Formula; Symmetry; System; Functional; Surface energy [J/m²]
InAg5Mg2; C2/c, no. 15; (100) slab; ML-r2SCAN; 0.87